Machine-learning estimates, not calculations

a film of P4₂/mnm IrO₂ (100) on R3̄m NaRhO₂ (101̄4) was studied in surrogate r2SCAN+rVV10 (remark: this method failed a lab check: work of separation), where its work of separation equals 1.86 J/m².
Fd-3m MgRh2O4(110) on R-3m B6P(10-11) was studied in surrogate r2SCAN+rVV10, where its work of separation equals 3.88 J/m².
Pm-3m NdCd(100) on Cmcm Zr3AlN(021) was studied in surrogate r2SCAN+rVV10, where its work of separation equals 2.67 J/m².
Within surrogate r2SCAN+rVV10, a film of P6₃/mmc V₂GaC (0001) on Cmcm NiB (010) is found to have a work of separation of 4.67 J/m².
Within surrogate r2SCAN+rVV10, Pm-3m TmTl(110) on R-3m NaN3(01-12) (remark: this method failed a lab check: work of separation) is found to have a work of separation of 1.15 J/m².
Pm-3m CoAl(110) on R-3m Sr2NBr(10-14) was studied in surrogate r2SCAN+rVV10 (remark: this method failed a lab check: work of separation), where its work of separation equals 1.15 J/m².
Within surrogate r2SCAN+rVV10, Fm-3m Na2S(111) on Pmn21 Ag3AsS4(010) is found to have a work of separation of 0.37 J/m².
a film of R3̄m Bi (011̄2) on Cmcm BaPd (010) was studied in surrogate r2SCAN+rVV10, where its work of separation equals 1.22 J/m².
Within surrogate r2SCAN+rVV10, P63/mmc Cd(0001) on P3121 BeF2(10-10) (remark: this method failed a lab check: work of separation) is found to have a work of separation of 0.42 J/m².
Pm-3m Pd3Sn(100) on P63/mmc NiSb(10-11) was studied in surrogate r2SCAN+rVV10, where its work of separation equals 3.2 J/m².
a film of P4mm PbTiO₃ (100) on Pm3̄m KMgF₃ (110) was studied in surrogate r2SCAN+rVV10, where its work of separation equals 1.36 J/m².
a film of P6₃/mmc Os (0001) on Fm3̄m Ar (111) was studied in surrogate r2SCAN+rVV10 (remark: this method failed a lab check: work of separation), where its work of separation equals 0.17 J/m².
a film of P6/mmm AlB₂ (101̄2) on F4̄3m GaSb (110) was studied in surrogate r2SCAN+rVV10 (remark: this method failed a lab check: work of separation), where its work of separation equals 1.25 J/m².
Within surrogate r2SCAN+rVV10, a film of P6/mmm NbAu₂ (101̄1) on Cmcm Pd₃Te₂ (010) is found to have a work of separation of 2.49 J/m².
a film of Pm3̄m LaCd (110) on F4̄3m GaAs (110) was studied in surrogate r2SCAN+rVV10 (remark: this method failed a lab check: work of separation), where its work of separation equals 1.9 J/m².
Within surrogate r2SCAN+rVV10, a film of C2 Ni₅Ge₃ (110) on P3̄m1 PtSe₂ (0001) is found to have a work of separation of 1.25 J/m².